B14MoO24 [P1], Mo on B's site / an ML model of the study of a defect (r2SCAN, against HSE06's band edges) (remark: further charges may be stable) / mid-gap defect formation energy in the most favourable chemical-potential limit: 1.90 eV
Tb$_2$Zr$_2$BiAsO$_{10}$ [P3m1, #156] / ML-HSE06 (remark: 4f levels left out) / predicted band gap: 3.62 eV
non-crystalline Al$_{20.9}$Ge$_{10.2}$B$_{6.8}$O$_{62}$ / ML-r²SCAN (remark: a learned potential made the glass) / static dielectric constant ε$_0$: 7.6
Mn [I$\bar{4}$3m, #217], single zirconium impurity atom / ML-r²SCAN / heat of solution ΔH$_{sol}$ from the pure element: -0.18 eV